Machine-learning estimates, not calculations

[ML-estimated HSE06] monoclinic hafnium(IV) oxide, (Hf_O + Crᵢ) complex: Eb (positive means attraction) for (Hf_O–Crᵢ)²⁺ from Hf_O¹⁺ + Crᵢ¹⁺ = 1.63 eV
[surrogate HSE06] α-quartz silicon(IV) oxide (P3₂21), (Ag_Si + Y_Si) complex (remark: shallow levels aren't counted): donor level (1+/0) above Ev = 1.11 eV
[ML-predicted HSE06] rhombohedral lanthanum aluminium oxide, (Re_La + Liᵢ) complex (remark: shallow levels aren't counted): acceptor level (0/1-) above Ev = 4.78 eV
[ML-predicted HSE06] α-aluminum(III) oxide, (Li_Al + P_O) complex: Eb (positive means attraction) for (Li_Al–P_O)⁵⁺ from Li_Al⁰ + P_O⁵⁺ = 5.8 eV